Predictions of a model fitted to DFT for possibly hypothetical materials (not calculations):

formula  method  remark  work of separation [J/m²]
Li(110)/Ta-terminated Ta<sub>2</sub>N(0001) (ε-Fe2N type)  ML-r2SCAN+rVV10  this method failed a lab check  2.4
Al(111) on ZrN(001) (rock salt structure)  ML-r2SCAN+rVV10  this method failed a lab check  1.8
Sb(0001) on TiO2(110) (rutile structure)  ML-r2SCAN+rVV10  this method failed a lab check  0.5
La(111)/B<sub>2</sub>O<sub>3</sub>(01−11) (trigonal boria type)  ML-r2SCAN+rVV10  this method failed a lab check  0.9
Sn(100)/B-terminated ScB<sub>2</sub>(11−21) (aluminium diboride type)  ML-r2SCAN+rVV10  this method failed a lab check  1.9
Ir(001)/Al<sub>2</sub>SiO<sub>5</sub>(101) (andalusite type)  ML-r2SCAN+rVV10  this method failed a lab check  1.1
K(110)/Ta-terminated TaN(0001) (ε-TaN structure)  ML-r2SCAN+rVV10  this method failed a lab check  1.3
Ag(111)/Nb<sub>2</sub>O<sub>5</sub>(100) (B-type pentoxide type)  ML-r2SCAN+rVV10  this method failed a lab check  0.7
Cu(001)/Ti<sub>2</sub>N(111) (anti-rutile type)  ML-r2SCAN+rVV10  this method failed a lab check  2.9
Pt(111)/Mo<sub>2</sub>C(111) (ζ-Fe2N type)  ML-r2SCAN+rVV10  this method failed a lab check  4.1
TiN(001)/WSi<sub>2</sub>(101) (molybdenum disilicide type)  ML-r2SCAN+rVV10  this method failed a lab check  1.8
Au(001)/TiC(110) (rock salt type)  ML-r2SCAN+rVV10  this method failed a lab check  2.9
Ir(001)/YTaO<sub>4</sub>(010) (M′-fergusonite type)  ML-r2SCAN+rVV10  this method failed a lab check  1.1
Ta(110)/VN(001) (rock salt type)  ML-r2SCAN+rVV10  this method failed a lab check  3.2
Ni(001)/Ti-terminated Ti<sub>2</sub>AlC(0001) (211 MAX type)  ML-r2SCAN+rVV10  this method failed a lab check  5.6
Cr(110) on SnO(001) (litharge structure)  ML-r2SCAN+rVV10  this method failed a lab check  1.6